At the ML-r2SCAN level, BaB2TeO6 in Pc shows a formation energy per atom of -2.35 eV per atom.